These notes report only estimates from a machine-learned model of what the named methods would give, not calculations or measurements. Some random noise has been added.

With the ML-r2SCAN functional, the interface segregation energy (referenced to the dopant inside the semiconductor, negative if the best interface site attracts it) for the Al interstitial at an interface site in the Rh2Sn/Si(111) stack (remark: an idealized interface) works out to -2.8 eV.
In the case of the Au(111)/Ti-ended PbTiO3(100) (tetragonal perovskite structure) stack with N at 6.1 atoms per nm² between the layers (remark: not checked against measurements), the relaxed adhesion energy (work per area to split the interface, minimized over which surface keeps the impurity) from ML-r2SCAN is 0.19 J/m2.
For a defect pair in bulk 2H-MoS2 with the Fe interstitial next to Ru occupying one Mo site, the defect binding energy (pair and separate parts all uncharged, positive means bound) expected from ML-HSE06 is 0.94 eV.
ML-r2SCAN minimum segregation energy (interface minus semiconductor interior, at the most favourable site) for one Au atom in an interstitial position at the HfIr3 (relaxed from COD 1522740)/SiGe(110) interface (remark: an idealized interface): -2.2 eV.
